# Learned estimates of DFT results for materials that may not exist

formula; symmetry; functional; mean electron mass [electron masses]
orthorhombic Zn3SnO5; Pmc2_1; ML-r2SCAN+rVV10; 0.235
CsRbSc2O4; P-6m2; ML-r2SCAN+rVV10; 0.75
tetragonal AgIn2AsSe2; I-4m2; ML-HSE06+SOC; 0.058
orthorhombic K2Pd3US6; Fmmm; ML-DFT-r2SCAN; 1.47
triclinic C15H10BrClO3S; P-1; ML-r2SCAN+rVV10; 7.4
orthorhombic Ba2CeMnO5; Cmc2_1; ML-r2SCAN+U; 31
trigonal CsMgAsCl6; P312; ML-r2SCAN+rVV10; 2.26
triclinic I16H10NiCl2N10S2; P-1; ML-r2SCAN+rVV10; 1.99
NaAlSe2; Pnc2; ML-r2SCAN+rVV10; 0.257
monoclinic P2H5Cl; Cc; ML-r2SCAN+rVV10; 0.93
K4As2O5; Cm; ML-DFT-r2SCAN; 1.72
monoclinic Ca4GeSe5; C2/m; ML-r2SCAN+rVV10; 0.41